Machine-learning estimates, not calculations

ErMg(100) grown on Ni₃Sn₄(001) by ML-predicted r²SCAN+rVV10 → work of separation per unit area 2.78 J/m²
Ru₅Si₃(010) grown on NiSi₂(111) by ML-predicted r²SCAN+rVV10 → work of separation per unit area 3.51 J/m²
P21/m MoTe2(001) on Pnnm Ti2Se(110) by ML-predicted r²SCAN+rVV10 → work of separation per unit area 1.91 J/m²
I4/mmm Y2BiO2(103) on Fm-3m Co(100) by ML-predicted r²SCAN+rVV10 → work of separation per unit area 1.88 J/m²
Nb₃S₄(112̄0) grown on CaO(100) by ML-predicted r²SCAN+rVV10 (remark: this method failed a lab check: work of separation) → work of separation per unit area 0.75 J/m²
CuAu(101) on top of NiGe(210) by ML-predicted r²SCAN+rVV10 (remark: this method has passed no lab check, and failed one on pairs that react) → interface separation energy 2.21 J/m²
PdGa(110) grown on Sr₂ZnN₂(110) by ML-predicted r²SCAN+rVV10 (remark: this method failed a lab check: work of separation) → work of separation per unit area 1.64 J/m²
Au(001) on top of Zr-terminated SrZrO₃(101) by ML-predicted r²SCAN+rVV10 (remark: this method failed a lab check: a work of adhesion's change between two substrates) → interface separation energy 1.12 J/m²
V₂AlC(0001) grown on TiAl₃(101) by ML-predicted r²SCAN+rVV10 → work of separation per unit area 4.21 J/m²
PtGeSe(010) grown on KF(100) by ML-predicted r²SCAN+rVV10 → work of separation per unit area 0.26 J/m²
P6/mmm NdGa2(10-12) on P-3m1 Ta2C(01-11) by ML-predicted r²SCAN+rVV10 → work of separation per unit area 2.64 J/m²
FePt(101) grown on RbNdS₂(101̄4) by ML-predicted r²SCAN+rVV10 (remark: this method failed a lab check: work of separation) → work of separation per unit area 1.05 J/m²
Ta₂C(011̄1) grown on Ta₂O₅(100) by ML-predicted r²SCAN+rVV10 (remark: this method failed a lab check: work of separation) → work of separation per unit area 2.15 J/m²
F-43m TiCoSb(110) on F-43m ScNiSb(100) by ML-predicted r²SCAN+rVV10 → work of separation per unit area 2.11 J/m²
tetragonal ZrO₂(100) grown on monoclinic BiVO₄(010) by ML-predicted r²SCAN+rVV10 → work of separation per unit area 1.43 J/m²
MgO(100) grown on ZrOS(100) by ML-predicted r²SCAN+rVV10 → work of separation per unit area 1.44 J/m²
NbO(100) grown on TbTe(100) by ML-predicted r²SCAN+rVV10 → work of separation per unit area 2.35 J/m²
Yb(110) grown on CaTiO₃(010) by ML-predicted r²SCAN+rVV10 (remark: this method failed a lab check: work of separation) → work of separation per unit area 2.2 J/m²
ScNiBi(110) grown on As₂Se₃(010) by ML-predicted r²SCAN+rVV10 → work of separation per unit area 1.22 J/m²
Ba₂OTe(001) grown on Bi₂Te₂Se(0001) by ML-predicted r²SCAN+rVV10 → work of separation per unit area 0.33 J/m²
P3121 Te(10-10) on Cmcm CaSO4(001) by ML-predicted r²SCAN+rVV10 → work of separation per unit area 0.21 J/m²
BaNbO₃(100) grown on YMg(110) by ML-predicted r²SCAN+rVV10 → work of separation per unit area 1.81 J/m²
MoP(101̄1) grown on HfB₂(101̄1) by ML-predicted r²SCAN+rVV10 → work of separation per unit area 4.98 J/m²
rhombohedral Al₂O₃(0001) grown on BaBr₂(001) by ML-predicted r²SCAN+rVV10 → work of separation per unit area 1.02 J/m²